crystal; functional; remark; barrier height ΦBn [eV]
cubic Ir (111)/olivine-type Ca2GeO4 (100) Schottky contact; ML-r²SCAN+rVV10 with HSE06 band edges; this method failed a lab check; 2.4